monolayer MoSe2 on TiN(100) was studied in ML-r²SCAN+rVV10, where its unrelaxed work of separation W$_{sep}$ equals 0.7 J/m^2.
the PdTe$_2$–1L BiOI interface was studied in ML-r²SCAN+rVV10, where its unrelaxed work of separation W$_{sep}$ equals 0.2 J/m^2.
Within ML-r²SCAN+rVV10, monolayer ZrS2 on Rh(111) is found to have an unrelaxed work of separation W$_{sep}$ of 1.9 J/m^2.
Within ML-r²SCAN+rVV10, the Sb(0001)–1L GeS interface is found to have an unrelaxed work of separation W$_{sep}$ of 0.3 J/m^2.
the Cu(100)–1L PtS$_2$ interface was studied in ML-r²SCAN+rVV10, where its unrelaxed work of separation W$_{sep}$ equals 1.4 J/m^2.
the NbSe$_2$–1L WSi$_2$N$_4$ interface was studied in ML-r²SCAN+rVV10, where its unrelaxed work of separation W$_{sep}$ equals 0.3 J/m^2.
the Cd(10$\bar{1}$0)–1L SnSe$_2$ interface was studied in ML-r²SCAN+rVV10, where its unrelaxed work of separation W$_{sep}$ equals 0.7 J/m^2.
Within ML-r²SCAN+rVV10, the Nb$_2$CS$_2$–1L HfSe$_2$ interface is found to have an unrelaxed work of separation W$_{sep}$ of 0.3 J/m^2.